Compound	Space group	Case	Functional	Remark	Result
1L-phosphorene on a TaN(100) electrode	-	-	ML-r²SCAN+rVV10 with HSE06 band edges	this method failed a lab check	barrier height Φ_Bn 0.36 eV
Ra2LaNbO6	C2/m	-	ML-r²SCAN	without LO-TO splitting	maximum zone-center phonon frequency (no LO-TO splitting) 769 cm^-1
La2InAgSb3Rh4	Imm2	(130) surface	ML-r²SCAN	-	E_ad of H using r²SCAN -0.55 eV
Ti2H5Br3O	Pca21	-	ML-r²SCAN+rVV10	without LO-TO splitting	maximum zone-center phonon frequency (no LO-TO splitting) 3436 cm^-1